## ErNbO₄ [P2/c]
ML-DFT-r2SCAN results
orientation-averaged linear expansion coefficient α(300 K): 8 ppm/°C

## LaZn3B [Pm-3m]
ML-DFT-r2SCAN results
orientation-averaged linear expansion coefficient α(300 K): 14 ppm/°C

## GdGaSn₂ [P4/mmm]
ML-r2SCAN, quasi-harmonic to first order results
r2SCAN-calculated average linear thermal expansivity at room temperature: 18 ppm/°C

## Zr₂Tc₂CN₂ [Immm]
ML-DFT-r2SCAN results
orientation-averaged linear expansion coefficient α(300 K): 6 ppm/°C

## La₃Ta₂In₆ [I4/mmm]
ML-DFT-r2SCAN results
orientation-averaged linear expansion coefficient α(300 K): 12 ppm/°C

## ScCoNi₂ [Amm2]
ML-r2SCAN, quasi-harmonic to first order results
r2SCAN-calculated average linear thermal expansivity at room temperature: 12 ppm/°C

## HfB2O5 [P21/c]
ML-r2SCAN, quasi-harmonic to first order results
r2SCAN-calculated average linear thermal expansivity at room temperature: 4 ppm/°C

## AlW₄Br [Pm3̄n]
ML-DFT-r2SCAN results
orientation-averaged linear expansion coefficient α(300 K): 7 ppm/°C

## Zn₂Ga₃ [C2/m]
ML-r2SCAN, quasi-harmonic to first order results
r2SCAN-calculated average linear thermal expansivity at room temperature: 23 ppm/°C

## Y₂GaTb [P6₃/mmc]
ML-DFT-r2SCAN results
orientation-averaged linear expansion coefficient α(300 K): 11 ppm/°C

## TaPd₅As [P4/mmm]
ML-DFT-r2SCAN results
orientation-averaged linear expansion coefficient α(300 K): 12 ppm/°C

## Ag₃O [R3̄]
ML-r2SCAN+U results
orientation-averaged linear expansion coefficient α(300 K): 17 ppm/°C